Predictions of a model fitted to DFT for possibly hypothetical materials:

Within ML-r²SCAN+rVV10, zirconium chloronitride (ZrNCl) [Pmmn] is found to have an electron effective mass of 0.63 m_e. Within ML-r2SCAN, ordered AuGaSe1.5S0.5 [C2] is found to have an electron effective mass of 0.274 m_e. C6H13Cl2NO2PtS [P-1] was studied in ML-r²SCAN+rVV10, where its electron effective mass equals 5.0 m_e. Dy2MgTiO6 [P21/c] was studied in ML-r2SCAN, where its electron effective mass equals 3.9 m_e. Within ML-r2SCAN, CsTiSeNO4 [P21] is found to have an electron effective mass of 4.8 m_e. Within ML-r²SCAN, without spin-orbit coupling, over all directions, K8Zn11GeS16 [P1] is found to have an electron effective mass of 0.80 m_e. Ba2SrAs2 [P-3m1] was studied in ML-r²SCAN+rVV10, where its electron effective mass equals 0.43 m_e. Within ML-HSE06 with spin-orbit coupling where it matters, over all directions, Li5Y2Mg3SnP7 [R-3m] is found to have an electron effective mass of 0.34 m_e.